Learned estimates of DFT results for real and hypothetical materials (not simulated directly):

Formula, Method, Remark, ρ [g/cm^3]
amorphous Fe₀.₅₃Y₀.₂₂Ga₀.₁₁Si₀.₁₄, ML-DFT (r2SCAN), a learned potential made the glass, 6.07
amorphous Zr74Si16P10, ML-DFT (r2SCAN), a learned potential made the glass, 6.07
amorphous Sb₀.₆₉Se₀.₂₄S₀.₀₇, ML-r2SCAN+rVV10, a learned potential made the glass, 5.67
amorphous Si₀.₀₇Sb₀.₀₄Te₀.₈₅Se₀.₀₄, ML-r2SCAN+rVV10, a learned potential made the glass, 5.45
amorphous Fe₀.₇₂Zr₀.₀₈Si₀.₂, ML-DFT (r2SCAN), a learned potential made the glass, 6.92
amorphous Pt₀.₇₁Hf₀.₀₃B₀.₂₆, ML-DFT (r2SCAN), a learned potential made the glass, 14.68
amorphous Si70Al30 oxynitride with 47% N, ML-r2SCAN+rVV10, a learned potential made the glass, 2.86
80TiO2-8.1Ta2O5-11.9SiO2 glass (mol%), ML-r2SCAN+rVV10, a learned potential made the glass, 4.45
amorphous Te₀.₅Sn₀.₄Al₀.₁, ML-r2SCAN+rVV10, a learned potential made the glass, 5.55
amorphous Y63Al37 oxide, ML-r2SCAN+rVV10, a learned potential made the glass, 4.51
amorphous Ge₀.₄₉Si₀.₁₈S₀.₃₃, ML-r2SCAN+rVV10, a learned potential made the glass, 3.61
amorphous Zn₀.₄₅Ga₀.₄₂Sn₀.₁₃O₁.₃₄, ML-r2SCAN+rVV10, a learned potential made the glass, 5.60